Surrogate-model predictions

Q: What does ML-predicted r2SCAN+rVV10 give for the Fm-3m Au(111)/Pm-3m NdB6(111) interface?
A: The work per unit area to separate the interface into two free surfaces is 1.9 J/m2.

Q: What does ML-predicted r2SCAN+rVV10 give for the Fm-3m HfC(100)/I4/mmm Ba2ZrS4(001) interface (remark: this method failed a lab check: work of separation)?
A: The work per unit area to separate the interface into two free surfaces is 0.7 J/m2.

Q: What does ML-predicted r2SCAN+rVV10 give for the Cmce CoGe2(201)/P63/mmc Zr(0001) interface?
A: The work per unit area to separate the interface into two free surfaces is 4.1 J/m2.

Task: estimate the ML-predicted r2SCAN+rVV10 result for the F-43m AlSb(110)/I-42m Cu2CdSiTe4(110) interface.
Answer: work per unit area to separate the interface into two free surfaces 0.8 J/m2

Task: estimate the ML-predicted r2SCAN+rVV10 result for the P63/mcm Zr5Al3C(10-10)/I4/mmm NbPd3(001) interface.
Answer: work per unit area to separate the interface into two free surfaces 4.4 J/m2

Task: estimate the ML-predicted r2SCAN+rVV10 result for the F-43m InP(110)/I-42d CdSnP2(101) interface.
Answer: work per unit area to separate the interface into two free surfaces 1.1 J/m2

Q: What does ML-predicted r2SCAN+rVV10 give for Im-3m V(110) on Fm-3m Th(111)?
A: The work per unit area to separate the interface into two free surfaces is 3.1 J/m2.

Task: estimate the ML-predicted r2SCAN+rVV10 result for I-42d CdSnP2(100) on Cmc21 HfGeTe4(010).
Answer: work per unit area to separate the interface into two free surfaces 0.4 J/m2

Q: What does ML-predicted r2SCAN+rVV10 give for the I41/amd Mo2N(001)/Pm-3m Ca3SnO(100) interface (remark: this method failed a lab check: work of separation)?
A: The work per unit area to separate the interface into two free surfaces is 1.1 J/m2.

Task: estimate the ML-predicted r2SCAN+rVV10 result for the P2/c ScTaO4(010)/P3121 GeO2(01-11) interface.
Answer: work per unit area to separate the interface into two free surfaces 1.2 J/m2

Task: estimate the ML-predicted r2SCAN+rVV10 result for the La(111)–Sr-ended orthorhombic perovskite-type SrZrO3(101) interface (remark: this method failed a lab check: a work of adhesion's change between two substrates).
Answer: reversible work per unit area to separate the interface into two free surfaces 1.3 J/m2

Task: estimate the ML-predicted r2SCAN+rVV10 result for the Fm-3m Au(111)/Fm-3m Pt(110) interface.
Answer: work per unit area to separate the interface into two free surfaces 2.9 J/m2

Q: What does ML-predicted r2SCAN+rVV10 give for the Fd-3m LaPt2(111)/P4/mmm TaRu(110) interface?
A: The work per unit area to separate the interface into two free surfaces is 3.6 J/m2.

Task: estimate the ML-predicted r2SCAN+rVV10 result for the Pd(001)–molybdenum disilicide-type WSi2(101) interface (remark: this method has passed no lab check, and failed one on pairs that react).
Answer: reversible work per unit area to separate the interface into two free surfaces 4.3 J/m2

Task: estimate the ML-predicted r2SCAN+rVV10 result for P63/mmc Cr2AlC(0001) on Pm-3m Ni3Ge(100).
Answer: work per unit area to separate the interface into two free surfaces 5.9 J/m2

Q: What does ML-predicted r2SCAN+rVV10 give for the Ru(0001)–spinel-type ZnGa2O4(001) interface (remark: this method failed a lab check: a work of adhesion's change between two substrates)?
A: The reversible work per unit area to separate the interface into two free surfaces is 1.6 J/m2.